Estimates for ideal, clean interfaces

We ran ML-estimated r2SCAN+rVV10 on the Mo2GaC(0001)/SrGeTeO6(11-20) interface (remark: this method failed a lab check: work of separation) and found that its separation work is 3.28 J m⁻².